ML-r²SCAN gives HfZr2Ni4Bi2Sb2 (space group I-42m) an elastic stiffness constant C66 of 65.5 GPa.

ML-r2SCAN+rVV10 gives Ca6TeSe5 (space group C2/m) an elastic stiffness constant C66 of 34.9 GPa.

ML-r²SCAN predicts that La4Co2Ag (space group Cmcm) has an elastic stiffness constant C66 of 12.6 GPa.

ML-r²SCAN predicts that BaCoSn2 (space group Cmcm) has an elastic stiffness constant C66 of 29.3 GPa.

ML-r²SCAN predicts that YAgZn4 (space group Cmcm) has an elastic stiffness constant C66 of 34.6 GPa.

ML-r2SCAN+rVV10 predicts that C6H6CaCl2N2O (space group Pc) has an elastic stiffness constant C66 of 5.9 GPa.

ML-r²SCAN gives NbMoB (space group Pnma) an elastic stiffness constant C66 of 200.1 GPa.

ML-r²SCAN predicts that Ti5CoNi4 (space group P4/mmm) has an elastic stiffness constant C66 of 60.8 GPa.

ML-r²SCAN gives In(TeO3)I (space group P21/c) an elastic stiffness constant C66 of 18.6 GPa.

ML-r2SCAN+rVV10 predicts that Rb4Si3 (space group Cmcm) has an elastic stiffness constant C66 of 6.0 GPa.

ML-r²SCAN gives Ti2V5Mo2 (space group C2/m) an elastic stiffness constant C66 of 47.8 GPa.

ML-r2SCAN+U gives MgGaVO4 (space group P4122) an elastic stiffness constant C66 of 65.2 GPa.

ML-r²SCAN predicts that LaIrF7 (space group P21/c) has an elastic stiffness constant C66 of 26.8 GPa.

ML-r2SCAN+rVV10 gives Sn2OSe (space group Pmc21) an elastic stiffness constant C66 of 24.3 GPa.

ML-r²SCAN predicts that AgSnPt9Rh2Au (space group I-4) has an elastic stiffness constant C66 of 86.4 GPa.

ML-r²SCAN predicts that Rh2AuZn3Ge4 (space group P-4m2) has an elastic stiffness constant C66 of 31.1 GPa.